Surrogate-model predictions

At the ML-r2SCAN+rVV10 level, Pm-3m LaZn(100) on Fd-3m HfMo2(100) shows a work of separation of 3.5 J/m².

At the ML-r2SCAN+rVV10 level, Pnma PtSi(011) on P63/m Nb3Se4(11-20) shows a work of separation of 1 J/m².

According to ML-r2SCAN+rVV10, Im-3m Fe(100) on Pm-3m TaIr3(111) has a work of separation of 4.6 J/m².

According to ML-r2SCAN+rVV10, I4/mmm In(101) on Pm-3m ZrIr3(100) has a work of separation of 3.7 J/m².

According to ML-r2SCAN+rVV10, the HoTe(100) (Fm-3m)/TiRu(111) (Pm-3m) interface has a work of separation of 2.5 J/m².

At the ML-r2SCAN+rVV10 level, the MgO(100) (Fm-3m)/Rb2HgO2(101) (I4/mmm) interface shows a work of separation of 0.5 J/m².

According to ML-r2SCAN+rVV10, the MoO2(010) (P2_1/c)/WC(10-11) (P-6m2) interface has a work of separation of 2.9 J/m².

According to ML-r2SCAN+rVV10, the Al(100) (Fm-3m)/Mo3Ge(100) (Pm-3n) interface has a work of separation of 3.8 J/m².

According to ML-r2SCAN+rVV10, Fe(110) deposited on rhombohedral MoB2-type MoB2(01−12) (remark: this method has passed no lab check, and failed one on pairs that react) has a work of separation of 4.1 J/m².

At the ML-r2SCAN+rVV10 level, R-3m Bi(0001) on Pna21 BeSiN2(100) (remark: this method failed a lab check: work of separation) shows a work of separation of 0.7 J/m².

At the ML-r2SCAN+rVV10 level, the SrTl(100) (Pm-3m)/GaGeTe(0001) (R-3m) interface (remark: this method failed a lab check: work of separation) shows a work of separation of 0.9 J/m².

At the ML-r2SCAN+rVV10 level, P-3m1 ZrTe2(0001) on P63/mmc ZrNi3(0001) shows a work of separation of 1.5 J/m².

According to ML-r2SCAN+rVV10, Im-3m Nb(110) on R-3m CsICl2(01-12) (remark: this method failed a lab check: work of separation) has a work of separation of 2.6 J/m².

At the ML-r2SCAN+rVV10 level, the NdZn(111) (Pm-3m)/PtSn2(111) (Fm-3m) interface shows a work of separation of 2.1 J/m².

At the ML-r2SCAN+rVV10 level, the Cr3C2(001) (Pnma)/NaNO3(10-14) (R-3c) interface (remark: this method failed a lab check: work of separation) shows a work of separation of 1.8 J/m².

According to ML-r2SCAN+rVV10, the PtSb(10-11) (P6_3/mmc)/V3B4(110) (Immm) interface has a work of separation of 3.3 J/m².